Estimates for ideal, clean interfaces

## NiAl(110) on NbSi2(11−21) (C40 structure)
ML-predicted r²SCAN+rVV10 results
remark: this method has passed no lab check, and failed one on pairs that react
work of separation W_sep: 3.1 J m-2

## hexagonal Ta₅N₆(0001) covered by orthorhombic Nb₂C(100)
ML-predicted r²SCAN+rVV10 results
work of separation W_sep: 4.4 J m-2

## tetragonal BaTe₂(101) covered by cubic GaAs(100)
ML-predicted r²SCAN+rVV10 results
work of separation W_sep: 0.9 J m-2

## tetragonal CoPt(001) covered by monoclinic Pt₃Si(110)
ML-predicted r²SCAN+rVV10 results
work of separation W_sep: 4.3 J m-2